{"compound": "AlTlAs₂S₆", "space_group": "R3", "method": "ML-HSE06+D3", "predicted E_gap [eV]": 2.29}
{"compound": "In₂ScP₃O₁₂", "space_group": "Cm", "method": "an ML model of an optimally tuned hybrid with spin-orbit coupling", "predicted E_gap [eV]": 7.04}
{"compound": "InYGd₂H₄O₈", "space_group": "Pm", "method": "ML-QSGW", "predicted E_gap [eV]": 6.87}
{"compound": "Y4As2Se3", "space_group": "P63/mmc", "method": "ML-DD-RSH-CAM with spin-orbit coupling", "predicted E_gap [eV]": 0.98}
{"compound": "Rh15BiO24", "space_group": "R3", "method": "ML-HSEsol", "predicted E_gap [eV]": 2.23}
{"compound": "KScCdAg3Cl9", "space_group": "P-31c", "method": "ML-HSE06 with spin-orbit coupling", "predicted E_gap [eV]": 4.21}
{"compound": "SrGeO2S", "space_group": "Cmcm", "method": "ML-HSE06", "predicted E_gap [eV]": 4.15}
{"compound": "C₈H₁₂N₂NiO₄S", "space_group": "Pmc2₁", "method": "ML-HSE06", "predicted E_gap [eV]": 4.60}
{"compound": "gallium(III) sulfide", "space_group": "I4₁/amd", "method": "ML-GW (G0W0@r2SCAN)", "predicted E_gap [eV]": 2.38}
{"compound": "WCo₂V₃SeO₁₅", "space_group": "Pmmn", "method": "ML-HSE06", "predicted E_gap [eV]": 2.83}
{"compound": "Ga6N6H10", "space_group": "C2/c", "method": "ML-HSE06", "predicted E_gap [eV]": 3.93}
{"compound": "NpLi₂N₂", "space_group": "P6₃/mmc", "method": "ML-evGW0", "predicted E_gap [eV]": 1.46}
{"compound": "Dy2InTe", "space_group": "Cmcm", "method": "ML-HSE06", "remark": "4f levels left out", "predicted E_gap [eV]": 0.00}
{"compound": "AlNaSiO₄", "space_group": "Pca2₁", "method": "ML-HSE06", "predicted E_gap [eV]": 6.46}
{"compound": "K₂LiTa₆O₂₄P₃", "space_group": "P1", "method": "ML-HSE06", "predicted E_gap [eV]": 4.60}
{"compound": "Zn3PdPb2F18", "space_group": "Amm2", "method": "ML-HSE06", "predicted E_gap [eV]": 3.00}